# ML estimates for possibly hypothetical materials

ML-r²SCAN+rVV10 predicts that a film of Tl (0001) on ReO3 (110) (remark: this method failed a lab check) has an ideal work of separation of 0.7 J/m^2.